Predictions of a model fitted to DFT (not calculations):

We ran ML-r2SCAN meta-GGA on cubic LaNbZn₄ (F4̄3m) and found that its estimated band gap is 0.00 eV.
We ran ML-r2SCAN meta-GGA on monoclinic BaLu₂TiO₆ (P2₁/c) and found that its estimated band gap is 3.38 eV.
We ran ML-r2SCAN+rVV10 on tetragonal Ag₂BeGeSe₄ (I4̄) and found that its estimated band gap is 1.15 eV.
When PtP2O7 (P21) is calculated with ML-r2SCAN+rVV10, the estimated band gap is 1.76 eV.
When cubic Mn₃Ni₂₄Rh₅ (Pm3̄m) is calculated with ML-r2SCAN meta-GGA, the estimated band gap is 0.00 eV.
We ran ML-r2SCAN+rVV10 on trigonal Co₂Bi₃Se (P3̄m1) and found that its estimated band gap is 0.00 eV.
When monoclinic MnSn₂Ga₃ (C2/m) is calculated with ML-r2SCAN meta-GGA, the estimated band gap is 0.00 eV.
We ran ML-r2SCAN meta-GGA on orthorhombic KVO₃ (Cmcm) and found that its estimated band gap is 3.35 eV.
When dehydrated K-natrolite (K₂Al₂Si₃O₁₀) is calculated with ML-r2SCAN meta-GGA, the estimated band gap is 5.51 eV.
When trigonal Si₃CaZr₂C₃P₃ (P3̄m1) is calculated with ML-DFT (PBEsol), the estimated band gap is 0.00 eV.
When tetragonal Tl₂CdZrSe₄ (I4̄2m) is calculated with ML-r2SCAN meta-GGA, the estimated band gap is 1.81 eV.
We ran ML-r2SCAN meta-GGA on monoclinic LaHf₂NbN₄ (P2₁/m) and found that its estimated band gap is 0.00 eV.
When orthorhombic CoNi₅Pd₁₂ (Cmmm) is calculated with ML-r2SCAN meta-GGA, the estimated band gap is 0.00 eV.
We ran ML-r2SCAN meta-GGA on trigonal BaPa₂O₆ (P3̄1m) and found that its estimated band gap is 3.81 eV.
We ran ML-r2SCAN+rVV10 on rhombohedral Li₃Sc₃HfS₈ (R3̄m) and found that its estimated band gap is 1.65 eV.
When Li13BeVO13 (P2/c) is calculated with ML-r2SCAN+rVV10, the estimated band gap is 1.82 eV.
We ran ML-r2SCAN+rVV10 on monoclinic Ba₁₀Hf₂Al₂S₁₉ (C2/m) and found that its estimated band gap is 1.33 eV.
When KCuNiF6 (P2/m) is calculated with ML-r2SCAN+U, the estimated band gap is 0.92 eV.
We ran ML-r2SCAN+U on Mn(CoO)2(PO4)2 (P21/c) and found that its estimated band gap is 0.75 eV.
We ran ML-r2SCAN meta-GGA on Mn3CoCrB5 (Cmcm) and found that its estimated band gap is 0.00 eV.
We ran ML-r2SCAN meta-GGA on tetragonal Zr₂Cu₈AgAu₁₃ (P4mm) and found that its estimated band gap is 0.00 eV.
When Sc4PtAg (C2/c) is calculated with ML-r2SCAN meta-GGA, the estimated band gap is 0.00 eV.
We ran ML-r2SCAN meta-GGA on rhombohedral V₃Pt₃Ge₂ (R32) and found that its estimated band gap is 0.00 eV.
We ran ML-r2SCAN meta-GGA on cubic Pd₂PtSn (F4̄3m) and found that its estimated band gap is 0.00 eV.